Surrogate-model predictions

{"compound": "diamond cubic Si", "space_group": "Fd-3m", "system": "In on Si's site next to Mg on Si's site", "method": "estimated HSE06", "association energy (E_F at the CBM, positive if bound) [eV]": -0.07}
{"compound": "4H-SiC", "system": "pair made of the O interstitial and an Ag-on-Si substitution", "method": "ML-predicted HSE06", "association energy (E_F at midgap, positive if bound) [eV]": 1.11}
{"compound": "wurtzite AlN", "space_group": "P63mc", "system": "S on N's site next to Ta on Al's site", "method": "surrogate HSE06", "association energy (S_N¹⁺ + Ta_Al²⁺ → (S_N-Ta_Al)³⁺, positive if bound) [eV]": -1.29}
{"compound": "monoclinic HfO₂", "system": "pair made of a native O interstitial and an In-on-Hf substitution", "method": "estimated HSE06", "association energy (In_Hf¹⁻ + Oᵢ²⁻ → (In_Hf-Oᵢ)³⁻, positive if bound) [eV]": -0.25}